# Machine-learning estimates for real and hypothetical materials (not calculations)

With ML-r2SCAN+rVV10, we obtain for Sn3GeSe4 [P222_1, orthorhombic] a predicted band gap of 0.87 eV. Calculations on DyGaB4 [Cmmm, orthorhombic] with ML-DFT-r2SCAN yield a bulk modulus of 177 GPa. Calculations on Y6Zn2S3 [C2/m] with ML-r2SCAN+rVV10 yield a shear modulus of 37.2 GPa. Calculations on a film of In(101) on KCl(110) with ML-r2SCAN+rVV10 with HSE06 band edges yield an electron barrier of 2.51 eV.